Values estimated by a neural network for known or invented materials.

We ran ML-r2SCAN+rVV10 with HSE06 band edges on Im-3m Cs(110) on Pm-3m TlCl(110) (remark: this method failed a lab check) and found that its Schottky barrier height for electrons is -0.50 eV.

We ran ML-r2SCAN+rVV10 with HSE06 band edges on a Fm-3m Ag(110)/Pbcn Rh2O3(100) stack (remark: this method failed a lab check) and found that its Schottky barrier height for electrons is 1.24 eV.

We ran ML-r2SCAN+rVV10 with HSE06 band edges on Fm-3m Au(110) on Pnma Sr3SiO(100) (remark: this method failed a lab check) and found that its Schottky barrier height for electrons is 0.75 eV.

When a Pm-3m Ba3SnO(100)/I4/mcm CsN3(100) stack is calculated with ML-r2SCAN+rVV10 with HSE06 band edges (remark: this method failed a lab check), the Schottky barrier height for electrons is 1.30 eV.

We ran ML-r2SCAN+rVV10 with HSE06 band edges on a Pm-3m SmRh(100)/Pmn21 AgCd2GaS4(100) stack (remark: this method failed a lab check; 4f levels left out) and found that its Schottky barrier height for electrons is 0.26 eV.

When a Pm-3m SrMg(111)/I4mm BaSrTi2O6(100) [perovskite (110)] stack is calculated with ML-r2SCAN+rVV10 with HSE06 band edges (remark: this method failed a lab check), the Schottky barrier height for electrons is 0.05 eV.

We ran ML-r2SCAN+rVV10 with HSE06 band edges on a Pm-3m ZrRh3(100)/P4/nmm LaOF(001) stack (remark: this method failed a lab check) and found that its Schottky barrier height for electrons is 3.13 eV.

When a P63/mcm Y5Si3(0001)/Cmce KO(111) stack is calculated with ML-r2SCAN+rVV10 with HSE06 band edges (remark: this method failed a lab check), the Schottky barrier height for electrons is 1.39 eV.